Q: What does ML-r2SCAN give for CrMg4Ni (P4/mmm)?
A: The plasma frequency is 4.44 eV.

Task: estimate the ML-r2SCAN result for C4SbTi6 (Cmcm).
Answer: plasma frequency 2.51 eV

Task: estimate the ML-r2SCAN result for Ag4Sr5 (P2_1/c).
Answer: plasma frequency 2.42 eV

Q: What does ML-r2SCAN give for Ca7In6Cu3PbAu15 (Cm)?
A: The plasma frequency is 4.07 eV.

Task: estimate the ML-r2SCAN result for Mg6Sr2Zn3 (P-62m).
Answer: plasma frequency 4.63 eV

Task: estimate the ML-r2SCAN result for Ca3Mg3TiNi5 (P4/mmm).
Answer: plasma frequency 3.41 eV

Task: estimate the ML-r2SCAN result for Rh2SiTa (Cmcm).
Answer: plasma frequency 3.65 eV

Task: estimate the ML-r2SCAN result for Cd3Ni15Te2Se (C222).
Answer: plasma frequency 2.53 eV